# Values estimated by a neural network

Crystal	Space group	Theory	Optical absorption edge at 10 μm⁻¹ (direct transitions only) [eV]
cubic BeSrRb₂H₆	Fm3̄m	ML-r²SCAN shifted to the HSE06 gap	5.06